Machine-learning estimates for real and hypothetical materials:

Y2GaSn (Fm-3m) was studied in ML-r²SCAN, where its atomisation energy per atom including spin-orbit effects equals 4.17 eV/atom.

Within ML-r²SCAN, Rh$_2$CuZn (P4/mmm, no. 123) is found to have an atomisation energy per atom including spin-orbit effects of 4.10 eV/atom.

Tl5Sr3Cl12 (P-62m) was studied in ML-r2SCAN+rVV10, where its atomisation energy per atom including spin-orbit effects equals 3.37 eV/atom.

La4Ta2AsC3S2 (C2/c) was studied in ML-r²SCAN, where its atomisation energy per atom including spin-orbit effects equals 6.45 eV/atom.

TiSbSe$_{10}$ (P6$_3$mc, no. 186) was studied in ML-r2SCAN+rVV10, where its atomisation energy per atom including spin-orbit effects equals 3.11 eV/atom.

Sn$_3$Ir (Pnma, no. 62) was studied in ML-r²SCAN, where its atomisation energy per atom including spin-orbit effects equals 4.06 eV/atom.

ZnGaPt$_2$Sr (I$\bar{4}$m2, no. 119) was studied in ML-r²SCAN, where its atomisation energy per atom including spin-orbit effects equals 4.06 eV/atom.

Within ML-r²SCAN, Y4AsTe3 (Cmmm) is found to have an atomisation energy per atom including spin-orbit effects of 4.82 eV/atom.

Within ML-r2SCAN+rVV10, MnPbRbBr$_5$ (C2/c, no. 15) is found to have an atomisation energy per atom including spin-orbit effects of 2.85 eV/atom.

Within ML-r²SCAN, Ca$_2$HgGeIrPt$_8$ (P2$_1$/m, no. 11) is found to have an atomisation energy per atom including spin-orbit effects of 4.84 eV/atom.

Zn$_{20}$V$_9$Si$_6$ (P2$_1$/m, no. 11) was studied in ML-r²SCAN, where its atomisation energy per atom including spin-orbit effects equals 3.03 eV/atom.

VTi$_3$ (Cmcm, no. 63) was studied in ML-r²SCAN, where its atomisation energy per atom including spin-orbit effects equals 4.59 eV/atom.

Within ML-r²SCAN, Fe2NiSb (Fm-3m) is found to have an atomisation energy per atom including spin-orbit effects of 3.95 eV/atom.

Within ML-r2SCAN+rVV10, Zr2VTe6 (C2/m) is found to have an atomisation energy per atom including spin-orbit effects of 4.15 eV/atom.

Within ML-r²SCAN, GeAs$_2$Te (P2/m, no. 10) is found to have an atomisation energy per atom including spin-orbit effects of 2.85 eV/atom.

Sn$_2$Ir$_2$Hf (Pmmn, no. 59) was studied in ML-r²SCAN, where its atomisation energy per atom including spin-orbit effects equals 5.58 eV/atom.

Within ML-r²SCAN, Ga$_2$CoBa (Cmcm, no. 63) is found to have an atomisation energy per atom including spin-orbit effects of 3.33 eV/atom.

IrMg$_2$S (Fm$\bar{3}$m, no. 225) was studied in ML-r²SCAN, where its atomisation energy per atom including spin-orbit effects equals 3.83 eV/atom.

Within ML-r²SCAN, Au$_2$PdRa$_8$Sb (Cmmm, no. 65) is found to have an atomisation energy per atom including spin-orbit effects of 2.69 eV/atom.

Au$_2$CuBa$_5$ (Pbam, no. 55) was studied in ML-r²SCAN, where its atomisation energy per atom including spin-orbit effects equals 3.05 eV/atom.

Within ML-r2SCAN+rVV10, HfMnSe$_4$ (P2/m, no. 10) is found to have an atomisation energy per atom including spin-orbit effects of 4.44 eV/atom.

H$_3$Li$_2$IO$_6$ (C2/m, no. 12) was studied in ML-r²SCAN, where its atomisation energy per atom including spin-orbit effects equals 3.48 eV/atom.

CoTl$_3$Ca$_3$F$_{11}$ (P2$_1$/c, no. 14) was studied in ML-r²SCAN, where its atomisation energy per atom including spin-orbit effects equals 4.43 eV/atom.

Y$_2$TaSb$_2$ (Pnma, no. 62) was studied in ML-r2SCAN+rVV10, where its atomisation energy per atom including spin-orbit effects equals 5.24 eV/atom.